# Learned estimates of DFT results for possibly hypothetical materials

- trigonal Ba4Nb2O9 [P-3c1]: ML-hybrid DFT (HSE06) estimated band gap 4.98 eV
- Dy3Sb5O12 [I-43m]: ML-hybrid DFT (HSE06) (remark: 4f levels left out) estimated band gap 4.30 eV
- triclinic BiZrSbO6 [P-1]: ML-hybrid DFT (HSE06) estimated band gap 3.93 eV
- cubic Cu6TiGeSe8 [F-43m]: ML-GW (G₀W₀@HSE06) estimated band gap 0.15 eV
- LaYBi6Se12 [P1]: ML-hybrid DFT (HSE06) estimated band gap 1.44 eV
- monoclinic CaBiO2Cl [P2_1/m]: ML-hybrid DFT (HSE06) estimated band gap 4.55 eV
- orthorhombic Cs5BiHfO3 [Cmc2_1]: ML-hybrid DFT (HSE06) estimated band gap 1.56 eV
- orthorhombic Ca3Sm4Al3Ge4Rh4 [Cmce]: ML-hybrid DFT (HSE06) (remark: 4f levels left out) estimated band gap 0.00 eV